Approximate values: calculated results with some random noise added.

In the case of a hafnium vacancy neighboring substitutional sulfur on the oxygen site in monoclinic hafnium oxide (P2_1/c) (remark: S_O–v_Hf can rearrange into a lower defect), the charge-state transition level (4-/2-) under the CBM from approximate HSE is 2.40 eV.
For the charge-state transition level (2-/0) under the CBM for substitutional fluorine on the oxygen site neighboring substitutional aluminum on the silicon site in sinoite (disilicon dinitride oxide), the approximate HSE value is about 1.10 eV.
For the charge-state transition level (0/+) under the CBM of a silicon vacancy neighboring substitutional carbon on the silicon site in zinc-blende SiGe (F-43m, modeled as an ordered alloy) (remark: C_Si–v_Si(0) can rearrange into a lower defect; C_Si–v_Si can rearrange into a lower defect), approximate HSE yields about 0.98 eV.
Evaluating the charge-state transition level (0/+) under the CBM for an indium vacancy neighboring substitutional silicon on the gallium site in CuAu-type InGaAs2 (modeled as an ordered alloy) (remark: Si_Ga–v_In(+1) can rearrange into a lower defect; Si_Ga–v_In can rearrange into a lower defect; at or just beyond a band edge in HSE06) with approximate HSE gives about 0.5 eV.
With exchange and correlation described by approximate HSE, the charge-state transition level (0/+) under the CBM for Mg on Si's site next to P on Si's site in β-Si3N4 (P63/m) is 5.43 eV.
We consider Hf on La's site next to a vacancy of O in hexagonal La2O3 (P-3m1), for which the approximate HSE charge-state transition level (2+/3+) under the CBM is about 1.72 eV.
The value we adopt for the approximate HSE charge-state transition level (-/0) under the CBM of Ge on Si's site next to a vacancy of Si in 4H-SiC (P63mc) (remark: Ge_Si–v_Si(0) can rearrange into a lower defect; Ge_Si–v_Si can rearrange into a lower defect) is about 1.58 eV.
System: an oxygen–germanium divacancy in rutile germanium dioxide (remark: v_Ge–v_O(-4) may not be converged; v_Ge–v_O can rearrange into a lower defect; at or just beyond a band edge in HSE06); functional: approximate HSE; charge-state transition level (4-/2-) under the CBM: -0.34 eV.
The approximate HSE functional places the charge-state transition level (+/2+) under the CBM for F on O's site next to Fe on Ga's site in beta-Ga2O3 (C2/m) at 3.84 eV.
Estimated charge-state transition level (2-/-) under the CBM for substitutional hafnium on the aluminum site neighboring substitutional hafnium on the aluminum site in θ-alumina (C2/m) (remark: the host may rearrange around Hf_Al–Hf_Al(-1); the host may rearrange around Hf_Al–Hf_Al(-2)) (approximate HSE): about 0.47 eV.
Modelling an oxygen vacancy neighboring substitutional phosphorus on the silicon site in zircon-type ZrSiO4 with approximate HSE, one finds that the charge-state transition level (-/0) under the CBM is 0.5 eV.
The charge-state transition level (-/0) under the CBM for substitutional molybdenum on the tungsten site neighboring substitutional carbon on the sulfur site in 2H-tungsten disulfide, according to approximate HSE, is 0.97 eV.
The table lists the approximate HSE charge-state transition level (4-/3-) under the CBM for a gallium vacancy neighboring substitutional zinc on the gallium site in monoclinic gallium oxide (remark: Zn_Ga–v_Ga(-3) may not be converged; Zn_Ga–v_Ga(-4) may not be converged; Zn_Ga–v_Ga can rearrange into a lower defect) as 1.66 eV.
Q: What is the approximate HSE charge-state transition level (0/+) under the CBM for a nitrogen substitutional neighboring a beryllium substitutional in cubic diamond (carbon)? A: about 4.97 eV.
